Surrogate-model predictions

tetragonal TiGa3(001) on top of hexagonal LaCu2(0001)
functional: ML-estimated r2SCAN+rVV10
work of separation W_sep: 2.7 J/m²

face-centered cubic gold(110) on top of cubic strontium fluoride (110)
functional: ML-estimated r2SCAN+rVV10
remark: this method failed a lab check: work of separation
work of separation W_sep: 0.65 J/m²

P4/mmm SrNb4O6(001) on R-3m KHoS2(0001)
functional: ML-estimated r2SCAN+rVV10
remark: this method failed a lab check: work of separation
work of separation W_sep: 0.46 J/m²

I4/mmm SnF4(001) on Fd-3m C(100)
functional: ML-estimated r2SCAN+rVV10
work of separation W_sep: 0.3 J/m²

hexagonal cobalt(0001) on top of hexagonal SrAg5(0001)
functional: ML-estimated r2SCAN+rVV10
work of separation W_sep: 2.52 J/m²

tetragonal VNi3(101) on top of cubic lithium sulfide (111)
functional: ML-estimated r2SCAN+rVV10
remark: this method failed a lab check: work of separation
work of separation W_sep: 1.29 J/m²

monoclinic indium tantalate (110) on top of orthorhombic RbO(001)
functional: ML-estimated r2SCAN+rVV10
work of separation W_sep: 0.42 J/m²

tetragonal dimolybdenum boride (001) on top of cubic barium magnesium tungstate (100)
functional: ML-estimated r2SCAN+rVV10
remark: this method failed a lab check: work of separation
work of separation W_sep: 3.32 J/m²